| Compound | Symmetry | System | Theory | Remark | Result |
|---|---|---|---|---|---|
| film of hexagonal Ti$_5$Si$_3$ (10$\bar{1}$0) on rhombohedral KDyS$_2$ (0001) | - | - | ML-r²SCAN+rVV10 with HSE06 band edges | this method failed a lab check; 4f levels left out | n-type SBH 2.29 eV |
| Ir$_3$Pt$_8$ | R$\bar{3}$, rhombohedral | (0001) surface plane | ML-r²SCAN+rVV10 | - | specific surface energy 2.14 J/m^2 |
| Zr$_{20}$Si$_{13}$ | P2/m, monoclinic | (1 1 1) surface plane | ML-r2SCAN meta-GGA | - | adsorption energy E$_{ads}$ of H at the r2SCAN level -1.39 eV |
| cubic CaSe (100) covered by tetragonal SrWO$_4$ (101) | - | - | ML-r²SCAN+rVV10 | this method failed a lab check | work of separation 0.57 J/m^2 |
| PtS$_2$ monolayer contacted by Ir (111) | - | - | ML-r²SCAN+rVV10 with HSE06 band edges | this method failed a lab check | n-type SBH 1.27 eV |
| In0.1875Ga0.8125As0.5625P0.4375/GaAs on In0.5Al0.5P(001) | - | - | ML-HSE06 with spin–orbit coupling | this method failed a lab check | valence band lineup (In$_{0.1875}$Ga$_{0.8125}$As$_{0.5625}$P$_{0.4375}$ measured from GaAs) -0.17 eV |
| MoSn3As6 | P-1 | - | ML-r2SCAN meta-GGA | - | predicted band-gap energy 0.00 eV |
| Cu$_7$Ge | C2/m, monoclinic | - | ML-r2SCAN meta-GGA | - | predicted band-gap energy 0.00 eV |